| Crystal | Space group | Functional | Estimated band gap [eV] |
|---|---|---|---|
| Cs$_{2}$Zn$_{3}$F$_{8}$ | Cmmm, orthorhombic | ML-hybrid DFT (HSE06) | 6.33 |
| CuHg2Se3 | Imm2 | ML-hybrid DFT (HSE06) | 0.00 |